Surrogate-model predictions

ML-predicted HSE06 hybrid DFT run on baddeleyite (ZrO₂), Mn-Ti pair (Mn_Zr–Ti_Zr) finished: binding energy for Fermi level at the host's own trapped hole's level (energy cost of separating the pair) = -0.1 eV
ML-predicted HSE06 hybrid DFT run on rutile SnO₂ (P4₂/mnm), N-Te pair (N_O–Te_O) (remark: shallow levels aren't counted) finished: charge-state transition level (2+/+) referenced to the VBM = 1.34 eV